Task: estimate the ML-r²SCAN result for HfAlZrON glass (16.9 at.% Hf, 11.8 at.% Al, 10.6 at.% Zr, 37.1 at.% O and 23.7 at.% N) (remark: a learned potential made the glass).
Answer: static relative permittivity ε_r 20.9

Task: estimate the ML-r²SCAN result for gallium indium silicon oxide glass (In/(Ga+In+Si) = 0.43, Si/(Ga+In+Si) = 0.11) (remark: a learned potential made the glass).
Answer: static relative permittivity ε_r 12.5

Task: estimate the ML-r²SCAN result for zirconium silicon oxide glass (Zr0.56Si0.44O2) (remark: a learned potential made the glass).
Answer: static relative permittivity ε_r 12.2

Q: What does ML-r²SCAN give for amorphous Sb51Te38S11 (remark: a learned potential made the glass)?
A: The static relative permittivity ε_r is 41.8.

Task: estimate the ML-r²SCAN result for SiBPbON glass (32.6 at.% Si, 2.2 at.% B, 1.4 at.% Pb, 51.7 at.% O and 12.1 at.% N) (remark: a learned potential made the glass).
Answer: static relative permittivity ε_r 4.97

Q: What does ML-r²SCAN give for Al–Zr–H glass (54 at.% Al, 9 at.% Zr and 37 at.% H, ρ = 2.160 g/cm³) (remark: a learned potential made the glass)?
A: The static relative permittivity ε_r is 14.7.

Task: estimate the ML-r²SCAN result for aluminum magnesium silicon oxide glass (Mg/(Al+Mg+Si) = 0.42, Si/(Al+Mg+Si) = 0.1) (remark: a learned potential made the glass).
Answer: static relative permittivity ε_r 8.5

Task: estimate the ML-r²SCAN result for amorphous Sb29Ge13Se23Te35 (remark: a learned potential made the glass).
Answer: static relative permittivity ε_r 33.5

Task: estimate the ML-r²SCAN result for tellurium titanium hafnium oxide glass (Te0.65Ti0.29Hf0.06O2) (remark: a learned potential made the glass).
Answer: static relative permittivity ε_r 22.8

Q: What does ML-r²SCAN give for P–Te–Se glass (27 at.% P, 35 at.% Te and 38 at.% Se) (remark: a learned potential made the glass)?
A: The static relative permittivity ε_r is 18.4.

Q: What does ML-r²SCAN give for amorphous In24Si20Se49Te7 (remark: a learned potential made the glass)?
A: The static relative permittivity ε_r is 14.2.

Task: estimate the ML-r²SCAN result for silicon zinc indium aluminum oxide glass (Zn/(Si+Zn+In+Al) = 0.17, In/(Si+Zn+In+Al) = 0.08, Al/(Si+Zn+In+Al) = 0.07) (remark: a learned potential made the glass).
Answer: static relative permittivity ε_r 5.75